| Compound | Theory | Remark | W_sep [J/m2] |
|---|---|---|---|
| I4/mcm TlInSe2(100) deposited on Fm-3m ZrC(100) | ML-r2SCAN+rVV10 | this method failed a lab check | 0.5 |